Neural-network predictions for materials that may not exist.

Crystal & Functional & Remark & Result \\
\hline
MgS0.3125Se0.6875/Al0.6875Ga0.3125As on Ge(110) & ML-HSE06 with spin–orbit coupling & this method failed a lab check & conduction band lineup (Al0.6875Ga0.3125As measured from MgS0.3125Se0.6875) 0.02 eV \\
InAs0.375P0.0625Sb0.5625/Al0.3125Ga0.6875Sb heterojunction, coherently strained to (001)-oriented GaSb & ML-HSE06 with spin–orbit coupling & this method failed a lab check & conduction band lineup (Al0.3125Ga0.6875Sb measured from InAs0.375P0.0625Sb0.5625) 0.84 eV \\
GaAs0.9375P0.0625/Al0.25Ga0.75As heterojunction, coherently strained to (001)-oriented In0.3125Ga0.6875As & ML-HSE06 with spin–orbit coupling & this method failed a lab check & conduction band lineup (Al0.25Ga0.75As measured from GaAs0.9375P0.0625) 0.16 eV \\
In0.3125Ga0.6875As/Al0.75Ga0.25As heterojunction, coherently strained to (110)-oriented GaAs & ML-HSE06 with spin–orbit coupling & this method failed a lab check & conduction band lineup (Al0.75Ga0.25As measured from In0.3125Ga0.6875As) 0.47 eV \\
Si/AlAs0.5625P0.4375 heterojunction, coherently strained to (001)-oriented GaAs0.875P0.125 & ML-HSE06 with spin–orbit coupling & this method failed a lab check & conduction band lineup (AlAs0.5625P0.4375 measured from Si) 0.41 eV \\
In0.25Al0.75As0.625Sb0.375/GaAs0.75Sb0.25 heterojunction, coherently strained to (001)-oriented In0.375Ga0.625As & ML-HSE06 with spin–orbit coupling & this method failed a lab check & conduction band lineup (GaAs0.75Sb0.25 measured from In0.25Al0.75As0.625Sb0.375) -0.55 eV \\
Zn0.875Mg0.125Se0.25Te0.75/GaAs heterojunction, coherently strained to (001)-oriented CdS & ML-HSE06 with spin–orbit coupling & this method failed a lab check & conduction band lineup (GaAs measured from Zn0.875Mg0.125Se0.25Te0.75) -0.81 eV \\
In0.8125Ga0.1875As0.375P0.625/ZnSe on InP(001) & ML-HSE06 with spin–orbit coupling & this method failed a lab check & conduction band lineup (ZnSe measured from In0.8125Ga0.1875As0.375P0.625) 0.43 eV \\
In0.3125Al0.6875As/In0.6875Ga0.3125As on InP(001) & ML-HSE06 with spin–orbit coupling & this method failed a lab check & conduction band lineup (In0.6875Ga0.3125As measured from In0.3125Al0.6875As) -0.90 eV \\
AlAs0.1875P0.8125/In0.3125Ga0.6875P on In0.1875Al0.8125P(001) & ML-HSE06 with spin–orbit coupling & this method failed a lab check & conduction band lineup (In0.3125Ga0.6875P measured from AlAs0.1875P0.8125) 0.54 eV \\
Al0.9375Ga0.0625As0.8125P0.1875/In0.4375Ga0.5625As heterojunction, coherently strained to (001)-oriented GaAs & ML-HSE06 with spin–orbit coupling & this method failed a lab check & conduction band lineup (In0.4375Ga0.5625As measured from Al0.9375Ga0.0625As0.8125P0.1875) -0.39 eV \\
Si0.0625Ge0.9375/Si0.78125Ge0.21875 heterojunction, coherently strained to (001)-oriented Si & ML-HSE06 with spin–orbit coupling & this method failed a lab check & conduction band lineup (Si0.78125Ge0.21875 measured from Si0.0625Ge0.9375) -0.29 eV \\
In0.3125Al0.6875As0.8125P0.1875/Al0.5Ga0.5As0.8125P0.1875 on In0.125Al0.875As(001) & ML-HSE06 with spin–orbit coupling & this method failed a lab check & conduction band lineup (Al0.5Ga0.5As0.8125P0.1875 measured from In0.3125Al0.6875As0.8125P0.1875) -0.04 eV \\
In0.3125Al0.6875P/Al0.625Ga0.375As0.75Sb0.25 heterojunction, coherently strained to (110)-oriented Sn & ML-HSE06 with spin–orbit coupling & this method failed a lab check & conduction band lineup (Al0.625Ga0.375As0.75Sb0.25 measured from In0.3125Al0.6875P) 0.26 eV \\
Ge/Ge0.96875Sn0.03125 heterojunction, coherently strained to (001)-oriented Si & ML-HSE06 with spin–orbit coupling & this method failed a lab check & conduction band lineup (Ge0.96875Sn0.03125 measured from Ge) -0.05 eV \\
Al0.3125Ga0.6875As0.5P0.5/AlAs0.875P0.125 heterojunction, coherently strained to (110)-oriented Ge & ML-HSE06 with spin–orbit coupling & this method failed a lab check & conduction band lineup (AlAs0.875P0.125 measured from Al0.3125Ga0.6875As0.5P0.5) -0.21 eV \\
Hg0.3125Mg0.6875S0.5625Te0.4375/Cd0.875Mg0.125Se heterojunction, coherently strained to (001)-oriented ZnTe & ML-HSE06 with spin–orbit coupling & this method failed a lab check & conduction band lineup (Cd0.875Mg0.125Se measured from Hg0.3125Mg0.6875S0.5625Te0.4375) -0.32 eV \\
Al0.9375Ga0.0625As/In0.375Al0.0625Ga0.5625As0.125P0.875 heterojunction, coherently strained to (001)-oriented GaAs & ML-HSE06 with spin–orbit coupling & this method failed a lab check & conduction band lineup (In0.375Al0.0625Ga0.5625As0.125P0.875 measured from Al0.9375Ga0.0625As) 0.07 eV \\
In0.8125Ga0.1875As/AlSb heterojunction, coherently strained to (001)-oriented In0.5625Al0.4375As & ML-HSE06 with spin–orbit coupling & this method failed a lab check & conduction band lineup (AlSb measured from In0.8125Ga0.1875As) 1.04 eV \\
Hg0.5Mg0.5S0.8125Se0.1875/In0.1875Al0.8125As on InAs(110) & ML-HSE06 with spin–orbit coupling & this method failed a lab check & conduction band lineup (In0.1875Al0.8125As measured from Hg0.5Mg0.5S0.8125Se0.1875) 0.75 eV \\
In0.0625Al0.9375P0.9375Sb0.0625/AlAs0.625P0.375 heterojunction, coherently strained to (001)-oriented GaAs & ML-HSE06 with spin–orbit coupling & this method failed a lab check & conduction band lineup (AlAs0.625P0.375 measured from In0.0625Al0.9375P0.9375Sb0.0625) 0.17 eV \\
GaP0.3125Sb0.6875/CdS0.125Se0.875 heterojunction, coherently strained to (001)-oriented InP & ML-HSE06 with spin–orbit coupling & this method failed a lab check & conduction band lineup (CdS0.125Se0.875 measured from GaP0.3125Sb0.6875) -0.74 eV \\
In0.75Al0.25As0.625P0.375/GaSb heterojunction, coherently strained to (001)-oriented GaSb & ML-HSE06 with spin–orbit coupling & this method failed a lab check & conduction band lineup (GaSb measured from In0.75Al0.25As0.625P0.375) 0.44 eV \\
In0.4375Ga0.5625As/In0.6875Ga0.3125P on AlAs0.25Sb0.75(001) & ML-HSE06 with spin–orbit coupling & this method failed a lab check & conduction band lineup (In0.6875Ga0.3125P measured from In0.4375Ga0.5625As) 0.40 eV \\
In0.625Al0.375As/ZnTe heterojunction, coherently strained to (110)-oriented GaSb & ML-HSE06 with spin–orbit coupling & this method failed a lab check & conduction band lineup (ZnTe measured from In0.625Al0.375As) 1.24 eV \\
GaP/InP heterojunction, coherently strained to (001)-oriented GaAs & ML-HSE06 with spin–orbit coupling & this method failed a lab check & conduction band lineup (InP measured from GaP) -0.19 eV \\
In0.3125Ga0.6875P/AlAs heterojunction, coherently strained to (110)-oriented GaAs & ML-HSE06 with spin–orbit coupling & this method failed a lab check & conduction band lineup (AlAs measured from In0.3125Ga0.6875P) -0.10 eV \\
In0.9375Ga0.0625As/GaAs0.0625Sb0.9375 heterojunction, coherently strained to (001)-oriented InP & ML-HSE06 with spin–orbit coupling & this method failed a lab check & conduction band lineup (GaAs0.0625Sb0.9375 measured from In0.9375Ga0.0625As) 1.00 eV \\
Si0.21875Ge0.78125/Si0.0625Ge0.9375 on Si(001) & ML-HSE06 with spin–orbit coupling & this method failed a lab check & conduction band lineup (Si0.0625Ge0.9375 measured from Si0.21875Ge0.78125) 0.08 eV \\
InAs/In0.5Ga0.5Sb heterojunction, coherently strained to (110)-oriented InP & ML-HSE06 with spin–orbit coupling & this method failed a lab check & conduction band lineup (In0.5Ga0.5Sb measured from InAs) 0.57 eV \\
Al0.6875Ga0.3125P/Al0.125Ga0.875P heterojunction, coherently strained to (001)-oriented GaP & ML-HSE06 with spin–orbit coupling & this method failed a lab check & conduction band lineup (Al0.125Ga0.875P measured from Al0.6875Ga0.3125P) 0.36 eV \\
In0.375Al0.625As/In0.4375Al0.5625As heterojunction, coherently strained to (110)-oriented GaSb & ML-HSE06 with spin–orbit coupling & this method failed a lab check & conduction band lineup (In0.4375Al0.5625As measured from In0.375Al0.625As) -0.05 eV \\